Learned estimates of DFT results for real and hypothetical materials (not calculations).

With ML-r²SCAN with HSE06's shift, we obtain for amorphous Si0.77Y0.18Ca0.05O1.47N0.26 (remark: a learned potential made the glass; this method failed a lab check) a predicted Tauc gap of 5.60 eV.
Calculations on amorphous Sn68Al21Zn11 oxide with ML-r²SCAN with HSE06's shift (remark: a learned potential made the glass; this method failed a lab check) yield a predicted Tauc gap of 2.53 eV.
With ML-r²SCAN with HSE06's shift, we obtain for amorphous GeO2-Y2O3-La2O3-HfO2 (molar ratio 69.9:10.8:9.6:9.6) (remark: a learned potential made the glass; this method failed a lab check) a predicted Tauc gap of 4.98 eV.
With ML-r²SCAN with HSE06's shift, we obtain for amorphous Te76In17Ge7 (remark: a learned potential made the glass; this method failed a lab check) a predicted Tauc gap of 0.68 eV.
Calculations on amorphous Ge62S23Te9In6 with ML-r²SCAN with HSE06's shift (remark: a learned potential made the glass; this method failed a lab check) yield a predicted Tauc gap of 0.41 eV.
With ML-r²SCAN with HSE06's shift, we obtain for amorphous Hf72Sn22La6 oxide (remark: a learned potential made the glass; this method failed a lab check) a predicted Tauc gap of 4.57 eV.
With ML-r²SCAN with HSE06's shift, we obtain for amorphous S58Sn35Se7 (remark: a learned potential made the glass; this method failed a lab check) a predicted Tauc gap of 1.25 eV.
Calculations on amorphous Te42In24Ga23Si11 with ML-r²SCAN with HSE06's shift (remark: a learned potential made the glass; this method failed a lab check) yield a predicted Tauc gap of 0.73 eV.
Calculations on amorphous Ti64Hf21Si15 oxide with ML-r²SCAN with HSE06's shift (remark: a learned potential made the glass; this method failed a lab check) yield a predicted Tauc gap of 4.19 eV.
Calculations on amorphous SiO2-P2O5-K2O (molar ratio 60.1:20.3:19.6) with ML-r²SCAN with HSE06's shift (remark: a learned potential made the glass; this method failed a lab check) yield a predicted Tauc gap of 6.83 eV.
Calculations on amorphous Si0.72Zr0.21Al0.07O1.09N0.59 with ML-r²SCAN with HSE06's shift (remark: a learned potential made the glass; this method failed a lab check) yield a predicted Tauc gap of 3.98 eV.
Calculations on amorphous Zr56La25Al19 oxide with ML-r²SCAN with HSE06's shift (remark: a learned potential made the glass; this method failed a lab check) yield a predicted Tauc gap of 5.30 eV.
With ML-r²SCAN with HSE06's shift, we obtain for amorphous Si54Cr30Al16 oxynitride with 60% N (remark: a learned potential made the glass; this method failed a lab check) a predicted Tauc gap of 3.52 eV.
With ML-r²SCAN with HSE06's shift, we obtain for amorphous Si53Te34Sn13 (remark: a learned potential made the glass; this method failed a lab check) a predicted Tauc gap of 0.73 eV.
Calculations on amorphous Ag50Si13Se37 with ML-r²SCAN with HSE06's shift (remark: a learned potential made the glass; this method failed a lab check) yield a predicted Tauc gap of 1.25 eV.
With ML-r²SCAN with HSE06's shift, we obtain for amorphous Cr17Si11Se38Te34 (remark: a learned potential made the glass; this method failed a lab check) a predicted Tauc gap of 1.05 eV.
Calculations on amorphous Zr82Hf18 oxide with ML-r²SCAN with HSE06's shift (remark: a learned potential made the glass; this method failed a lab check) yield a predicted Tauc gap of 5.09 eV.
With ML-r²SCAN with HSE06's shift, we obtain for amorphous Sb29Te28Ge25Se18 (remark: a learned potential made the glass; this method failed a lab check) a predicted Tauc gap of 0.52 eV.
Calculations on amorphous In45Se36S19 with ML-r²SCAN with HSE06's shift (remark: a learned potential made the glass; this method failed a lab check) yield a predicted Tauc gap of 1.14 eV.
Calculations on amorphous Sb27Ge13Se60 with ML-r²SCAN with HSE06's shift (remark: a learned potential made the glass; this method failed a lab check) yield a predicted Tauc gap of 1.46 eV.
Calculations on amorphous TiO2-Sc2O3-Al2O3-HfO2 (molar ratio 41.8:17:13.7:27.5) with ML-r²SCAN with HSE06's shift (remark: a learned potential made the glass; this method failed a lab check) yield a predicted Tauc gap of 4.38 eV.
With ML-r²SCAN with HSE06's shift, we obtain for amorphous As45Te32Si23 (remark: a learned potential made the glass; this method failed a lab check) a predicted Tauc gap of 0.97 eV.
Calculations on amorphous Al54Si25Sc21 oxide with ML-r²SCAN with HSE06's shift (remark: a learned potential made the glass; this method failed a lab check) yield a predicted Tauc gap of 6.06 eV.
Calculations on amorphous Si0.57Al0.27Zr0.16O0.78N0.72 with ML-r²SCAN with HSE06's shift (remark: a learned potential made the glass; this method failed a lab check) yield a predicted Tauc gap of 3.83 eV.
Calculations on amorphous HfO2-Y2O3-Ta2O5 (molar ratio 76.5:18.5:4.9) with ML-r²SCAN with HSE06's shift (remark: a learned potential made the glass; this method failed a lab check) yield a predicted Tauc gap of 5.22 eV.
Calculations on amorphous Zr71Mg29 oxynitride with 64% N with ML-r²SCAN with HSE06's shift (remark: a learned potential made the glass; this method failed a lab check) yield a predicted Tauc gap of 2.89 eV.
With ML-r²SCAN with HSE06's shift, we obtain for amorphous SnO2-In2O3-GeO2 (molar ratio 65:25:10) (remark: a learned potential made the glass; this method failed a lab check) a predicted Tauc gap of 2.20 eV.
With ML-r²SCAN with HSE06's shift, we obtain for amorphous Al0.54B0.4Si0.06O0.75N0.52 (remark: a learned potential made the glass; this method failed a lab check) a predicted Tauc gap of 5.06 eV.
Calculations on amorphous Te70Se17W13 with ML-r²SCAN with HSE06's shift (remark: a learned potential made the glass; this method failed a lab check) yield a predicted Tauc gap of 0.77 eV.
Calculations on amorphous HfO2-Nb2O5 (molar ratio 88.9:11.1) with ML-r²SCAN with HSE06's shift (remark: a learned potential made the glass; this method failed a lab check) yield a predicted Tauc gap of 4.38 eV.
With ML-r²SCAN with HSE06's shift, we obtain for amorphous TiO2-BaO (molar ratio 76:24) (remark: a learned potential made the glass; this method failed a lab check) a predicted Tauc gap of 4.27 eV.
Calculations on amorphous S63Si22Ge9Te6 with ML-r²SCAN with HSE06's shift (remark: a learned potential made the glass; this method failed a lab check) yield a predicted Tauc gap of 2.18 eV.